Machine-learning estimates, not calculations

Compound  Theory  Remark  Work of separation W_sep [J/m2]
Cmmm CdUO4(010) with a Pm-3n Mo3Ga(100) overlayer  ML-estimated r²SCAN+rVV10  this method failed a lab check: work of separation  2.12
P-3m1 Pd3P2S8(0001) with a P-6m2 LiPd(0001) overlayer  ML-estimated r²SCAN+rVV10  this method failed a lab check: work of separation  0.95
Fd-3m LuRh2(111) with a Pmmn Ag3Sn(100) overlayer  ML-estimated r²SCAN+rVV10  -  2.95
R-3m B13C2(01-12) with a Fm-3m Ca(111) overlayer  ML-estimated r²SCAN+rVV10  -  3.02